Surrogate-model predictions

4H-SiC, vacancy-assisted diffusion of substitutional cobalt on silicon sites, neutral charge state by ML-estimated r2SCAN meta-GGA → migration barrier 3.92 eV